Surrogate-model predictions

{"compound": "orthorhombic SrHfO3(010)/tetragonal AlInAs2(112) [zincblende (110)] interface", "method": "ML-r²SCAN+rVV10", "work of interfacial separation [J/m²]": 1.03}
{"compound": "Pnma MoGe2(100) on Pa-3 PdAs2(100)", "method": "ML-r²SCAN+rVV10", "work of interfacial separation [J/m²]": 2.08}